Sr₃V₄Co₃NiO₁₈ (#12) | ML-r²SCAN+U | mean electron effective mass: 11.7 electron masses
Li₂BeSnS₄ (#31) | ML-r2SCAN | mean electron effective mass: 0.52 electron masses
TbSbS₃ (#14) | ML-r²SCAN+rVV10 | mean electron effective mass: 0.89 electron masses
Fe₂SiF₈ (#12) | ML-r²SCAN+rVV10 | mean electron effective mass: 10.5 electron masses
La4MnFeO8 (Fd-3m) | ML-r2SCAN | mean electron effective mass: 1.24 electron masses
Cs₃Na₆Nd₃P₁₂Cl₂O₄₈ (#2) | ML-r2SCAN | mean electron effective mass: 13.8 electron masses
ordered TiNb₂Zn₀.₇₅Cd₀.₂₅O₈ (#8) | ML-r2SCAN | mean electron effective mass: 2.11 electron masses
Cs₈TeH₃PtAu (#5) | ML-r²SCAN+rVV10 | mean electron effective mass: 0.67 electron masses
LaBiSnS₅ (#1) | ML-r²SCAN+rVV10 | mean electron effective mass: 0.78 electron masses
CaLa(O2)2F (Cmcm) | ML-r2SCAN | mean electron effective mass: 1.24 electron masses
BaYCuTeSeS (Pnma) | ML-r²SCAN+rVV10 | mean electron effective mass: 0.56 electron masses
RbCdAs (P4/nmm) | ML-r²SCAN+rVV10 | mean electron effective mass: 0.138 electron masses
Tl₂MgVF₆ (#225) | ML-r²SCAN+U | mean electron effective mass: 0.46 electron masses
KBa₅SiAsO₂ (#31) | ML-r²SCAN+rVV10 | mean electron effective mass: 0.47 electron masses
BiBO₃ (#33) | ML-r2SCAN | mean electron effective mass: 1.15 electron masses
AgB4O6F (C2) | ML-r2SCAN | mean electron effective mass: 0.69 electron masses
Cs₃CaCd₂Cl₉ (#164) | ML-r²SCAN+rVV10 | mean electron effective mass: 0.40 electron masses
CoLa2NbO6 (P21/c) | ML-r²SCAN+U | mean electron effective mass: 4.7 electron masses
K₅SbS₄Br₂ (#40) | ML-r²SCAN+rVV10 | mean electron effective mass: 1.21 electron masses
YLu₂H₃Se₆ (#147) | ML-r2SCAN | mean electron effective mass: 1.05 electron masses
HgAl4As4S (R3m) | ML-r2SCAN | mean electron effective mass: 0.249 electron masses
KNiRhCl₆ (#74) | ML-r2SCAN | mean electron effective mass: 3.9 electron masses
CuMg₂(PO₄)₂ (#70) | ML-r2SCAN | mean electron effective mass: 20.1 electron masses
Tl₂ZrCl₆ (#10) | ML-r²SCAN+rVV10 | mean electron effective mass: 2.49 electron masses
C₇H₆O₃Se (#14) | ML-r²SCAN+rVV10 | mean electron effective mass: 4.0 electron masses
Bi(SO4)F (Pnma) | ML-r2SCAN | mean electron effective mass: 1.03 electron masses
Na₂Ho₂Ge₃PbO₁₂ (#11) | ML-r2SCAN | mean electron effective mass: 0.54 electron masses
Sr₂RhTaO₆ (#2) | ML-r2SCAN | mean electron effective mass: 0.54 electron masses
C₁₅H₂₀N₂O₂ (#5) | ML-r²SCAN+rVV10 | mean electron effective mass: 6.2 electron masses
KYTiS₄ (#42) | ML-r²SCAN+rVV10 | mean electron effective mass: 1.23 electron masses
NdAl₃C₃ (#194) | ML-r2SCAN | mean electron effective mass: 0.31 electron masses
NaLi2CeBi2 (P-3m1) | ML-r²SCAN+rVV10 | mean electron effective mass: 1.13 electron masses